Approximate values from a learned model for real and hypothetical materials:

With ML-r2SCAN+U and HSE06, we obtain for MnV2F6 in P42/mnm an electronic permittivity of 2.42.

With ML-r2SCAN and PBEsol+U, we obtain for Cu2CoSiSe4 in I-42m an electronic permittivity of 11.7.

With ML-r2SCANh, we obtain for LuB3O6 in Pnn2 an electronic permittivity of 3.04.

With ML-DFT (r2SCAN), we obtain for TmCuMo2O8 in P2/c an electronic permittivity of 7.83.

With ML-hybrid DFT (HSE06), we obtain for Pr4Gd2Cd3O12 in Fd-3m an electronic permittivity of 3.92.

Calculations on SrTi2SnO6 in Fm-3m with ML-hybrid DFT (HSE06) yield an electronic permittivity of 6.45.

Calculations on MgGa2O2Se2 in C2 with ML-DFT (r2SCAN) yield an electronic permittivity by r2SCAN of 4.94.

With ML-r2SCANh, we obtain for ordered Mg0.5Zn0.5Se0.5S0.5 in P63mc an electronic permittivity of 4.75.

Calculations on Sr3WO6 in C2/m with ML-hybrid DFT (HSE06) yield an electronic permittivity of 3.72.

With ML-r2SCANh, we obtain for Ba5Sc2Ru2O13 in Cmcm an electronic permittivity of 5.12.

With ML-r2SCAN and HSE06, we obtain for Lu2SrS4 in Fd-3m an electronic permittivity of 4.55.

With ML-hybrid DFT (HSE06), we obtain for CsB3H8 in Pmn21 an electronic permittivity of 2.46.